Surrogate-model predictions

4H-SiC (P63mc), Cl_C-F_C complex by surrogate HSE06 → reaction energy gain for Cl_C(+3) + F_C(+1) → Cl_C–F_C(+4) -0.14 eV